Surrogate-model predictions

Within estimated r2SCAN+rVV10, Zr$_2$Si(101) deposited on Ta$_3$AlC$_2$(0001) is found to have a work per unit area to separate the interface into two free surfaces of 4 J m⁻².

Within estimated r2SCAN+rVV10, Pm-3m HoHg(111) on Fm-3m Li2S(111) (remark: this method failed a lab check: work of separation) is found to have a work per unit area to separate the interface into two free surfaces of 0.9 J m⁻².

Within estimated r2SCAN+rVV10, HoRh(110) deposited on Zr$_2$Si(001) is found to have a work per unit area to separate the interface into two free surfaces of 3.2 J m⁻².

Within estimated r2SCAN+rVV10, Ag$_2$BaGeS$_4$(110) deposited on LiNbO$_2$(0001) is found to have a work per unit area to separate the interface into two free surfaces of 0.8 J m⁻².

P4/mmm MnAl(001) on P-3m1 Zr5Te6(10-11) was studied in estimated r2SCAN+rVV10, where its work per unit area to separate the interface into two free surfaces equals 1.6 J m⁻².

Within estimated r2SCAN+rVV10, NbIr(110) deposited on FeNi$_3$(100) is found to have a work per unit area to separate the interface into two free surfaces of 5.3 J m⁻².

Within estimated r2SCAN+rVV10, Sr$_3$Sn$_2$O$_7$(100) deposited on Cu$_3$TaTe$_4$(110) is found to have a work per unit area to separate the interface into two free surfaces of 0.7 J m⁻².

Within estimated r2SCAN+rVV10, hexagonal Co(0001) deposited on ZrSi(010) is found to have a work per unit area to separate the interface into two free surfaces of 3.8 J m⁻².

Within estimated r2SCAN+rVV10, Ni(110) deposited on CeO$_2$(110) (remark: this method failed a lab check: work of separation) is found to have a work per unit area to separate the interface into two free surfaces of 1.7 J m⁻².

Within estimated r2SCAN+rVV10, Co$_2$MnGe(110) deposited on BAs(110) (remark: this method failed a lab check: work of separation) is found to have a work per unit area to separate the interface into two free surfaces of 2.5 J m⁻².

Within estimated r2SCAN+rVV10, NiAl(110) on OsB2(210) (ruthenium diboride structure) (remark: this method has passed no lab check, and failed one on pairs that react) is found to have a reversible work per unit area to separate the interface into two free surfaces of 3.2 J m⁻².

Within estimated r2SCAN+rVV10, P4/nmm TaMoN(001) on F-43m GaAs(110) (remark: this method failed a lab check: work of separation) is found to have a work per unit area to separate the interface into two free surfaces of 0.8 J m⁻².

Within estimated r2SCAN+rVV10, BeO(10$\bar{1}$0) deposited on CsH(100) is found to have a work per unit area to separate the interface into two free surfaces of 0.6 J m⁻².

SrSn(001) deposited on YPt$_3$(111) was studied in estimated r2SCAN+rVV10, where its work per unit area to separate the interface into two free surfaces equals 2 J m⁻².

Within estimated r2SCAN+rVV10, I41/a BaMoO4(112) on P63mc MgTe(11-20) is found to have a work per unit area to separate the interface into two free surfaces of 0.7 J m⁻².

cubic TaN(100) deposited on Mo$_3$B$_2$(201) was studied in estimated r2SCAN+rVV10, where its work per unit area to separate the interface into two free surfaces equals 3.4 J m⁻².